RaTeS₃ (Pnma, no. 62) / ML-r2SCAN and r2SCAN+rVV10 / electronic polarizability αe 22.0 Å³ per formula unit
CeHO (R-3m) / ML-hybrid DFT (HSE06) / electronic polarizability αe 6.31 Å³ per formula unit
LaAlF6 (Fm-3m) / ML-hybrid DFT (HSE06) / electronic polarizability αe 7.8 Å³ per formula unit
GaLaOSe₂ (Pbcm, no. 57) / ML-hybrid DFT (HSE06) / electronic polarizability αe 16.0 Å³ per formula unit
strontium calcium uranium oxide SrCaU₂O₈ (C2/m, no. 12) / ML-hybrid DFT (HSE06) / electronic polarizability αe 22.4 Å³ per formula unit
CsAcSiSe4 (P21/m) / ML-r2SCAN and r2SCAN+rVV10 / electronic polarizability αe 28.7 Å³ per formula unit
sodium lithium scandium fluoride NaLiSc₂F₈ (Cmcm, no. 63) / ML-hybrid DFT (HSE06) / electronic polarizability αe 9.7 Å³ per formula unit
Ba2CuTeO6 (I4/m) / ML-hybrid DFT (HSE06) / electronic polarizability αe 16.3 Å³ per formula unit
lanthanum bismuth scandium oxide La₃BiSc₄O₁₂ (Pm, no. 6) / ML-hybrid DFT (HSE06) / electronic polarizability αe 33.9 Å³ per formula unit
Hf9V2Pd7O37 (Cmmm) / ML-hybrid DFT (HSE06) / electronic polarizability αe 61.5 Å³ per formula unit
AgTiO₅P (Pnma, no. 62) / ML-DFT (r2SCAN) / electronic polarizability αe 11.9 Å³ per formula unit
Te₂O₁₁As₂ (Pnma, no. 62) / ML-hybrid DFT (HSE06) / electronic polarizability αe 22.5 Å³ per formula unit
Al₅LiBa₂Te₁₀O₆ (P2₁/c, no. 14) / ML-hybrid DFT (HSE06) / electronic polarizability αe 70 Å³ per formula unit
PbWO4 (P213) / ML-DFT (r2SCAN) / electronic polarizability αe 11.7 Å³ per formula unit
Ca3AlAs3 (Cmce) / ML-hybrid DFT (HSE06) / electronic polarizability αe 29.2 Å³ per formula unit
copper chromium oxide CuCrO₄ (Pnma, no. 62) / ML-hybrid DFT (HSE06) / electronic polarizability αe 8.9 Å³ per formula unit
barium indium antimonide BaIn₂Sb₄ (P2₁/c, no. 14) / ML-r2SCAN and r2SCAN+rVV10 / electronic polarizability αe 42.8 Å³ per formula unit
Na2CuTaSe4 (P-42m) / ML-DFT (r2SCAN) / electronic polarizability αe 28.3 Å³ per formula unit
Rb2SrV2O7 (P-1) / ML-hybrid DFT (HSE06) / electronic polarizability αe 19.2 Å³ per formula unit
Sr2TaMoO6 (C2/m) / ML-hybrid DFT (HSE06) / electronic polarizability αe 18.0 Å³ per formula unit
Sr4Al6WSe16 (I-43m) / ML-hybrid DFT (HSE06) / electronic polarizability αe 85 Å³ per formula unit
sodium iron aluminum oxide NaFeAl₄O₈ (P2/m, no. 10) / ML-hybrid DFT (HSE06) / electronic polarizability αe 14.2 Å³ per formula unit
strontium calcium molybdenum oxide Sr₂CaMoO₆ (Cmmm, no. 65) / ML-DFT (r2SCAN) / electronic polarizability αe 17.6 Å³ per formula unit
NbCoCuBiO6 (Cmm2) / ML-r2SCAN+U and HSE06 / electronic polarizability αe 17.6 Å³ per formula unit